Surrogate-model predictions

Formula  Method  Remark  Work of separation [J m⁻²]
Ti2AlN(0001)/PaIr3(110)  surrogate r2SCAN+rVV10  -  5.8
I4/mmm TiAl3(101) on Fm-3m Na2Se(110)  surrogate r2SCAN+rVV10  this method failed a lab check: work of separation  0.9
Sn(100) on a SiC(110) (zinc blende type) substrate  surrogate r2SCAN+rVV10  this method failed its lab check  1.8
InTe(111)/Ag2BaS2(0001)  surrogate r2SCAN+rVV10  this method failed a lab check: work of separation  0.8
Im-3m Ta(100) on P-421c Pd4S(110)  surrogate r2SCAN+rVV10  -  5.2
Sn(101)/KO(110)  surrogate r2SCAN+rVV10  this method failed a lab check: work of separation  0.6
PtSn(10-11)/SnSe2(0001)  surrogate r2SCAN+rVV10  this method failed a lab check: work of separation  1.1
HoTl(110)/Ca3SiO(001)  surrogate r2SCAN+rVV10  this method failed a lab check: work of separation  1.3
Ru5Si3(010)/BaCO3(001)  surrogate r2SCAN+rVV10  this method failed a lab check: work of separation  0.7
NbO(100)/BaCl2(100)  surrogate r2SCAN+rVV10  this method failed a lab check: work of separation  0.6
R-3m Sb(0001) on Fm-3m Co2MnSi(111)  surrogate r2SCAN+rVV10  -  2.2
Bi2Ir2O7(100)/In(001)  surrogate r2SCAN+rVV10  -  2
Im-3m Nb(100) on P42/mnm SnO2(100)  surrogate r2SCAN+rVV10  this method failed a lab check: work of separation  4.1
MgI2(0001)/rhombohedral Ga2O3(0001)  surrogate r2SCAN+rVV10  -  0.3
MgAu(111)/Pt2Si(112)  surrogate r2SCAN+rVV10  -  2.5
Pnma NdScO3(001) on Pnnm FeAs2(001)  surrogate r2SCAN+rVV10  -  1.6
MnPd(101)/Ag3Sn(100)  surrogate r2SCAN+rVV10  -  2.3
Pa-3 CuS2(110) on Pbam PbZrO3(100)  surrogate r2SCAN+rVV10  this method failed a lab check: work of separation  0.5
TaAs2(10-1)/NaH(100)  surrogate r2SCAN+rVV10  this method failed a lab check: work of separation  0.4
Ti2Se(110)/Mo(110)  surrogate r2SCAN+rVV10  -  3.7
Ag(001) on Si3N4(10−10) (α-silicon nitride structure)  surrogate r2SCAN+rVV10  this method failed its lab check  1.3
Rh(001) on SrO(110) (rock salt structure)  surrogate r2SCAN+rVV10  this method failed a lab check: a work of adhesion's change between two substrates  1.7
Ta2Si(101)/Nb21S8(110)  surrogate r2SCAN+rVV10  -  4.4
Pd(111) on a ruthenium diboride-type RuB2(210) substrate  surrogate r2SCAN+rVV10  this method has passed no lab check, and failed one on pairs that react  4